Machine-learning estimates.

CdTiAsP in Cc, No. 9, temperature: 300 | ML-r2SCAN meta-GGA | Tr(κL)/3 of the isotopically pure material at 300 K (BTE, r2SCAN functional) 5.8 W/mK
MgIn2TeSe3 in P2/c, at 300 K | ML-r²SCAN+rVV10 | isotopically pure lattice thermal conductivity 2.40 W/mK
Y2MnS4 in Fd-3m, at 300 K | ML-r²SCAN+rVV10 | isotopically pure lattice thermal conductivity 7.4 W/mK
Si2B3O6N in R32, No. 155, T = 300 K | ML-r2SCAN meta-GGA | isotopically pure lattice thermal conductivity 10.6 W/mK
Sr2Ta2O7 in Cmcm, No. 63, T = 300 K | ML-r2SCAN meta-GGA | isotopically pure lattice thermal conductivity 4.0 W/mK
SrTiIrO6 in P312, No. 149, T = 300 K | ML-r²SCAN+U | isotopically pure lattice thermal conductivity 3.9 W/mK
Al2SOF2 in P31m, at 300 K | ML-r2SCAN meta-GGA | isotopically pure lattice thermal conductivity 13.6 W/mK
Li3Y(BO3)2 in P21/c, at 300 K | ML-r2SCAN meta-GGA | isotopically pure lattice thermal conductivity 3.4 W/mK
RuP4 in P41212, at 300 K | ML-r²SCAN+rVV10 | isotopically pure lattice thermal conductivity 19.8 W/mK
CoTiO3 in P-1, No. 2, T = 300 K | ML-r²SCAN+U | isotopically pure lattice thermal conductivity 7.7 W/mK
Cu3TaTeS3 in R3m, No. 160, T = 300 K | ML-r2SCAN meta-GGA | isotopically pure lattice thermal conductivity 4.7 W/mK
FePdNbO6 in P-31c, at 300 K | ML-r²SCAN+U | isotopically pure lattice thermal conductivity 7.1 W/mK